Output of a DFT surrogate for real and hypothetical materials (not simulated directly)

According to ML-r2SCAN, against HSE06's band edges, Al(Ga) in gallium(III) phosphide (space group #186) has a depth of the defect's deepest level from the nearer band edge of 0.190 eV.
According to ML-r2SCAN, KPu(AsO4)2 (space group P-1) has an electron effective mass for density of states calculations of 11.5 m0.
At the ML-r2SCAN+rVV10 level, C30H24Cl2NiN4O2 (space group #15) shows an electron effective mass for density of states calculations of 6.7 m0.
According to ML-r2SCAN+U, H3Sc2BiO6 (space group P-1) has a valence-band density-of-states effective mass of 3.77 m0.
According to ML-r2SCAN, Y2Au3Zn4Al (space group #38) has a width of the hyperbolic region of 0.000 eV.
According to ML-HSE06, Ba2GaTaO6 (space group #225) has a predicted minimum direct band gap of 5.50 eV.
At the ML-r2SCAN+rVV10 level, C15H10Cl2F2 (space group #2) shows a ρ of 1.60 g/cm^3.
According to ML-r2SCAN+U, Sc9Al6O20 (space group I4/mmm) (at 300 K) has a median τ of heat-carrying phonons of 10.6 ps.
According to ML-r2SCAN+rVV10, Y3HgSe2 (space group #164) has a dip position in the reflection spectrum of 456 nm.
According to ML-r2SCAN, Mg3TiNb16Ni20 (space group P4/mmm) has a ρλ product along the best axis of 9.8 ×10⁻¹⁶ Ω m².
According to ML-r2SCAN, Cu3Ir (space group P21/m) has an absolute DOS spin polarization at EF of 2.6 %.
At the ML-r2SCAN+rVV10 level, CH7ClCuHf2O6 (space group #62) shows a normalized volume derivative of the magnetic moment, (V/M)(dM/dV) of 0.02.
At the ML-r2SCAN level, pyrochlore lutetium stannate shows a max. polar LO freq. of 719 cm^-1.
According to ML-r2SCAN, La2Au3Ga (space group #6) has an interband ε2 at 2 eV of 14.7.
At the ML-r2SCAN level, TiIr2Zn (space group #225) shows a volume-specific absorption cross-section σ_abs/V of a small sphere in H₂O (400–700 nm) of 8.61 μm²/μm³.
At the ML-r2SCAN shifted to the HSE06 gap level, LuZrSbO6 (space group P-31c) shows a direct optical absorption onset E_onset at 1 μm⁻¹ of 5.53 eV.
At the ML-r2SCAN level, Fe3Ga2Ge (space group P6/mmm) shows a N(EF) of 0.347 per eV per atom.
At the ML-r2SCAN+rVV10 shifted to the HSE06 gap level, AuIrS4 (space group C2/m) shows a RI at 589 nm of 4.47.
According to ML-r2SCAN+rVV10 with HSE06 band edges, Mo(111) (Im-3m) deposited on SnO2(100) (P42/mnm) (remark: this method failed a lab check) has a p-type Schottky barrier height of 3.31 eV.
At the ML-HSE06 level, FeCrP2O7 (space group #2) shows a ρ of 3.64 g/cm^3.
According to ML-r2SCAN, Ca2Cu3GaGe4 (space group #115) has a reflectance R(λ_dip) of 45.5 %.
According to ML-r2SCAN+rVV10 shifted to the HSE06 gap, Sr2HfSe2S2 (space group I4/mmm) has a limiting efficiency of a 0.5-micrometre-thick solar cell based on the direct absorption spectrum of 15.0 %.
According to ML-r2SCAN, Ba3PtZrS6 (space group #15) has a net magnetic moment μ of 0.000 μB per atom.
At the ML-r2SCAN+U level, Na3U4Ti4Cu3O24 (space group P-1) shows a net magnetic moment μ of 0.002 μB per atom.
At the ML-r2SCAN level, HgMg3O4 (space group #31) shows a longitudinal wave speed cL of 5.68 km s⁻¹.
According to ML-r2SCAN+rVV10, the (100) surface of CaBr2 (space group Pnma) (from the bulk band edges) has an E_vac − E_CBM of 2.52 eV.
At the ML-r2SCAN+U and HSE06 level, Na2CdSiO4 (space group #7) shows a band center of the strongest IR absorption of 896 cm^-1.
At the ML-r2SCAN+rVV10 level, Cs2MnAgSe4 (space group Amm2) shows an energy distance to the next-lowest conduction band with the same spin orientation of 0.02 eV.
At the ML-r2SCAN level, Cr4As3 (space group #12) shows an E(lowest non-FM order) − E(FM) of -153 meV per magnetic atom.
According to ML-r2SCAN+rVV10, In3Pb (space group P4/mmm) has an interband ε2 at 1 eV of 46.4.
At the ML-r2SCAN level, Zr4Ag3Sn (space group #21) shows a Fermi-surface rms average of vF of 2.76 ×10⁵ m/s.
According to ML-r2SCAN, Y4V8Ga8Pd5Ru4Pt2 (space group Amm2) has a reflectance R(λ_dip) of 51.2 %.